amorphous K3Te63Se34 / ML-r²SCAN+rVV10 (remark: a learned potential made the glass) / density 5.34 g cm⁻³
a-Sb42Te32S26 / ML-r²SCAN+rVV10 (remark: a learned potential made the glass) / density 5.20 g cm⁻³